Machine-learning estimates, not calculations

R-3m SrZrN2(10-14) on Fm-3m Rb2TeCl6(110) by ML-r2SCAN+rVV10 → ideal work of separation 0.7 J m⁻²
Pnma NiSi(001) on P63/mmc Zr(10-10) by ML-r2SCAN+rVV10 → ideal work of separation 5.4 J m⁻²
LaGa2 (10-12) grown on KCl (100) by ML-r2SCAN+rVV10 (remark: this method failed a lab check: work of separation) → ideal work of separation 0.5 J m⁻²
Pd (100) grown on ScGe (010) by ML-r2SCAN+rVV10 → ideal work of separation 4 J m⁻²
P63/mmc Tl(0001) on I4/m Nb5Se4(110) by ML-r2SCAN+rVV10 → ideal work of separation 0.8 J m⁻²
Al3Sc (111) in contact with LaOCl (001) by ML-r2SCAN+rVV10 (remark: this method failed a lab check: a work of adhesion's change between two substrates) → ideal work of separation 0.4 J m⁻²
YB4 (100) grown on cubic BN (110) by ML-r2SCAN+rVV10 (remark: this method failed a lab check: work of separation) → ideal work of separation 1.7 J m⁻²
Cu3Al (001) grown on SrCaGe (001) by ML-r2SCAN+rVV10 (remark: this method failed a lab check: work of separation) → ideal work of separation 1.8 J m⁻²